Approximate values from a learned model (not calculations)

ML-r²SCAN+rVV10 with HSE06 band edges gives the TiAl (101)/In₂O₃ (112̄0) (corundum type) interface an n-type barrier height of -0.74 eV. ML-r²SCAN gives a (1 1 2̄)-oriented ZnSi₂O₅ surface (space group P2₁/c) (from the bulk band edges) an ionization energy of 8.21 eV. ML-r²SCAN gives Be₄SO₇ (space group P6₃mc) a modulus of rigidity (G) of 143 GPa. ML-r²SCAN+rVV10 with HSE06 band edges predicts that NiSi₂ (111)/monolayer GaTe (remark: this method failed a lab check) has an n-type barrier height of 0.91 eV. ML-HSE06+SOC gives the interface of In₀.₇₅Al₀.₁₈₇₅Ga₀.₀₆₂₅As with InₓGa₁₋ₓSb (x = 0.1875) (substrate: InAs(001)) (remark: this method failed a lab check) a valence band offset E_v(first layer) − E_v(second layer) of -0.72 eV. ML-r²SCAN predicts that a (0 1 0)-oriented Hf₄Nb₈In₆B₃N₃ surface (space group Cm) has an E_vac − E_F of 4.02 eV. ML-r²SCAN+rVV10 with HSE06 band edges predicts that Br on Se's site in Cd4Se4S9 (space group P1) (remark: further charges may be stable) has a transition level ε(0/+) measured from the VBM of 0.77 eV. ML-r²SCAN predicts that RaSiF₆ (space group P2₁) (remark: without LO-TO splitting) has a highest optical phonon frequency at Γ of 760 cm-1. ML-r²SCAN+rVV10 predicts that TaNi₅Bi₂ (space group I4/mmm) has a predicted VBM–CBM gap of 0.00 eV. ML-RPBE gives a (1 0 1̄)-oriented SrLa₂C₆ surface (space group P2₁/c) an E_ad of O using RPBE of -0.59 eV. ML-r²SCAN predicts that Ti(Se₂O₅)(SeO₄) (space group Cc) has a m_h* of 5.5 m0. ML-r²SCANh gives Ba₂Si₂Sn₃O₁₂ (space group C2/m) an ε_s of 9.6. ML-HSE06+SOC gives the interface of In₀.₇₅Al₀.₁₈₇₅Ga₀.₀₆₂₅As with ZnSe₁₋ₓTeₓ (x = 0.5625) (substrate: Si₀.₁₂₅Ge₀.₈₇₅(001)) (remark: this method failed a lab check) a conduction band offset E_c(second layer) − E_c(first layer) of 0.82 eV. ML-HSE predicts that a substitutional Zr impurity at the Y site in YRhB₂O₆ (space group C2/c) (remark: further charges may be stable) has a transition level ε(0/+) measured from the VBM of 2.75 eV. ML-r²SCAN gives Al₃Cu₁₂Si₃Ge₂Pt₆ (space group P3m1) a bulk elastic modulus of 166 GPa. ML-r²SCAN gives Pb2As6O11 (space group P1) (remark: without LO-TO splitting) a highest optical phonon frequency at Γ of 832 cm-1. ML-HSE gives Sc2AlMoO6 (space group R3) (remark: without LO-TO splitting) a highest optical phonon frequency at Γ of 696 cm-1. ML-r²SCAN+rVV10 with HSE06 band edges gives the Re (0001)/scheelite-type SrMoO₄ (001) interface an n-type barrier height of 0.97 eV. an ML model of a dielectric-dependent hybrid+SOC predicts that β-Al0.5In0.25Ga1.25O3/β-Al0.5In0.5GaO3 on β-Ga2O3(−201) (remark: this method failed a lab check) has a valence band offset E_v(first layer) − E_v(second layer) of -0.26 eV. ML-r²SCAN+rVV10 with HSE06 band edges predicts that Ga on In's site in In7Ga10Sb14Te3P (space group P-4m2) (in the growth that favours it most) (remark: further charges may be stable) has a ΔH_f (E_F = E_VBM + E_g/2) of -0.05 eV. ML-HSE predicts that amorphous Sb48Ta29La23 oxynitride with 26% N (remark: a learned potential made the glass) has a predicted E_g (with band tails) of 3.25 eV. ML-r²SCAN predicts that Ba₃Hg₄Pb₇ (space group C2/m) has a ħω_p (r²SCAN) of 2.85 eV. ML-r²SCAN predicts that YMg₃Ni₇Rh (space group R3m) has an intraband plasma frequency of 3.00 eV. an ML model of a dielectric-dependent hybrid+SOC predicts that the interface of β-Al₀.₅In₀.₂₅Ga₁.₂₅O₃ with β-AlₓIn₁₋ₓGaO₃ (x = 0.75) (substrate: β-Al₁.₂₅Ga₀.₇₅O₃(010)) (remark: this method failed a lab check) has a valence band offset E_v(first layer) − E_v(second layer) of 0.10 eV.